{"formula": "Sr2Nb2O7 (strontium niobium oxide)", "sg": "Cmmm", "case": "(131) face, from the bulk band edges", "xc": "ML-DFT-r2SCAN", "ionization energy [eV]": 6.02}
{"formula": "MoBaOF4(001) surface", "sg": "Pbcm", "case": "from the bulk band edges", "xc": "ML-DFT-HSE06", "ionization energy [eV]": 5.80}